Rh, dilute Sn impurity
functional: ML-r²SCAN
heat of solution with respect to the pure elemental solute: -0.70 eV

Li3MoO4 (Pc)
functional: ML-r²SCAN+U
shear modulus G: 55 GPa

CdSe(110) [F-43m]/Y3Al5O12(110) [Ia-3d]
functional: ML-r²SCAN+rVV10
remark: this method failed a lab check
work of separation per unit area: 1.02 J m⁻²

InGaAs (37.5% In)/In0.125Al0.375Ga0.5Sb heterostructure, strained to In0.125Al0.875Sb (001)
functional: ML-HSE06 + spin-orbit coupling
remark: this method failed a lab check
valence band offset (In0.375Ga0.625As relative to In0.125Al0.375Ga0.5Sb): -0.10 eV

CoTe2 in bilayer form
functional: ML-r²SCAN+rVV10
remark: this method failed a lab check
separation energy per unit area: 0.786 J m⁻²

Cu3SSe (P6_3mc, #186)
functional: ML-r²SCAN
bulk modulus: 80 GPa

Mo(110) [Im-3m]/CoPt(101) [P4/mmm]
functional: ML-r²SCAN+rVV10
remark: this method failed a lab check
work of separation per unit area: 5.02 J m⁻²

InGaP2 covered by Si0.7Y0.3O1.85
functional: ML-r²SCAN with hybrid band edges
remark: a learned potential made the glass; this method failed a lab check
conduction band offset (Si0.7Y0.3O1.85 relative to InGaP2): 3.10 eV

Cr11FeSi24 (C222, #21)
functional: ML-r²SCAN
estimated band gap: 0.12 eV

HfN6Nb3Sc2 (C2/m, #12)
functional: ML-r²SCAN
shear modulus G: 172 GPa

AgRb2Se4Ta (Fddd, #70), temperature: 300 K
functional: ML-r²SCAN+rVV10
isotope-pure lattice thermal conductivity (LTC): 0.42 W m-1 K-1

MnAl(201) [P4/mmm]/TlCl(110) [Pm-3m]
functional: ML-r²SCAN+rVV10
remark: this method failed a lab check
work of separation per unit area: 0.91 J m⁻²

NbN(100)/ML antimonene junction
functional: ML-r²SCAN+rVV10
work of adhesion W_adh for rigid separation: 1.39 J m⁻²

interface between Ag(001) and orthorhombic perovskite-structured YAlO3(001)
functional: ML-r²SCAN+rVV10 with HSE06 band edges
electron injection barrier: 3.55 eV

AlB2Fe2 MAB phase(010)
functional: ML-r²SCAN
work function: 4.18 eV

InPt6Sn (P-1, #2)
functional: ML-PBEsol + spin-orbit coupling
bulk resistivity at room temperature: 30.0 μΩ-cm

amorphous 99SiO2·1Y2O3
functional: an ML model of a learned potential
density (d): 2.23 g/cm³

amorphous Ca41Pb31Hf18Si10 oxide
functional: ML-r²SCAN with HSE06's shift
remark: a learned potential made the glass; this method failed a lab check
estimated Tauc band gap: 3.36 eV

Rh(100) [Fm-3m]/Mg3Sb2(0001) [P-3m1] Schottky contact
functional: ML-r²SCAN+rVV10 with HSE06 band edges
remark: this method failed a lab check
electron injection barrier: -0.11 eV

C8H4O4Co (C2, #5)
functional: ML-r²SCAN and r²SCAN+rVV10
high-frequency relative permittivity: 3.18

P4/nmm CuMnAs(001) on P-4m2 Ga2AsP(100) [zincblende (110)]
functional: ML-r²SCAN+rVV10 with HSE06 band edges
remark: this method failed a lab check
electron injection barrier: 1.11 eV

Co3PdRh (Cmcm, #63)
functional: ML-r²SCAN
plasma frequency: 5.30 eV

interface between Cu(001) and K-terminated cubic perovskite-structured KMgF3(001)
functional: ML-r²SCAN+rVV10
remark: this method failed a lab check
interface separation energy: 0.29 J m⁻²

MgRbSe4 (P2_12_12_1, #19)
functional: ML-r²SCAN+rVV10
estimated band gap: 1.39 eV